Values estimated by a neural network for real and hypothetical materials (not first-principles results):

Task: estimate the ML-r²SCAN result for VPt8 (I4/mmm).
Answer: minimum principal-axis bare plasma energy ħω_p,min 5.3 eV

Task: estimate the ML-r²SCAN result for Ca4Co3Pd (Pn-3m, No. 224).
Answer: minimum principal-axis bare plasma energy ħω_p,min 2.5 eV

Task: estimate the ML-r²SCAN result for Sc2MgSn2 (Cmc21, No. 36).
Answer: minimum principal-axis bare plasma energy ħω_p,min 1.7 eV

Task: estimate the ML-r²SCAN result for Ag3Au4As (I4/mmm).
Answer: minimum principal-axis bare plasma energy ħω_p,min 5.1 eV

Q: What does ML-r2SCAN+rVV10 give for Ra3AgAs4 (Immm)?
A: The minimum principal-axis bare plasma energy ħω_p,min is 0.6 eV.

Task: estimate the ML-r²SCAN result for Sr2Ir2Au (Immm, No. 71).
Answer: minimum principal-axis bare plasma energy ħω_p,min 1.5 eV

Task: estimate the ML-r²SCAN result for Nb3InSi3SnPd (P3m1, No. 156).
Answer: minimum principal-axis bare plasma energy ħω_p,min 1.7 eV

Q: What does ML-r²SCAN give for La2Rh3OGa4 (P-4m2, No. 115)?
A: The minimum principal-axis bare plasma energy ħω_p,min is 2.3 eV.

Q: What does ML-r²SCAN give for LaNi4Pt (Cmmm, No. 65)?
A: The minimum principal-axis bare plasma energy ħω_p,min is 3.7 eV.

Task: estimate the ML-r²SCAN result for La3In2Ga2 (C2/m).
Answer: minimum principal-axis bare plasma energy ħω_p,min 2.1 eV

Q: What does ML-r²SCAN give for Ca2Y7Ni16Pt8 (I4/mmm)?
A: The minimum principal-axis bare plasma energy ħω_p,min is 2.0 eV.

Q: What does ML-r²SCAN give for Zr3Al2GaCo2Au4 (C2/m)?
A: The minimum principal-axis bare plasma energy ħω_p,min is 2.0 eV.

Q: What does ML-r²SCAN give for HfPd2Au (P4/mmm)?
A: The minimum principal-axis bare plasma energy ħω_p,min is 4.3 eV.

Q: What does ML-r²SCAN give for VNi7Au24 (P4/nmm, No. 129)?
A: The minimum principal-axis bare plasma energy ħω_p,min is 4.0 eV.

Q: What does ML-r²SCAN give for Al3RhS4O (R3m, No. 160)?
A: The minimum principal-axis bare plasma energy ħω_p,min is 0.5 eV.

Task: estimate the ML-r²SCAN result for Ca2Zn5Ga (Cmcm, No. 63).
Answer: minimum principal-axis bare plasma energy ħω_p,min 3.3 eV

Task: estimate the ML-r²SCAN result for Ga2Au6Ge3 (P21/m).
Answer: minimum principal-axis bare plasma energy ħω_p,min 4.1 eV

Q: What does ML-r²SCAN give for V4Th2CN (C2/m, No. 12)?
A: The minimum principal-axis bare plasma energy ħω_p,min is 2.3 eV.

Task: estimate the ML-r²SCAN result for HfIrIn2 (Cmcm, No. 63).
Answer: minimum principal-axis bare plasma energy ħω_p,min 2.7 eV

Q: What does ML-r²SCAN give for Sr2Pt2Ag (Immm, No. 71)?
A: The minimum principal-axis bare plasma energy ħω_p,min is 3.4 eV.

Q: What does ML-r²SCAN give for PtAu4Ba5 (P-3m1, No. 164)?
A: The minimum principal-axis bare plasma energy ħω_p,min is 3.8 eV.

Task: estimate the ML-r²SCAN result for SrRu2GaP (I4mm, No. 107).
Answer: minimum principal-axis bare plasma energy ħω_p,min 2.0 eV

Task: estimate the ML-r²SCAN result for CaPd2B2 (I4/mmm, No. 139).
Answer: minimum principal-axis bare plasma energy ħω_p,min 3.2 eV

Task: estimate the ML-r²SCAN result for NiPd9Zn2 (P4/mmm, No. 123).
Answer: minimum principal-axis bare plasma energy ħω_p,min 4.3 eV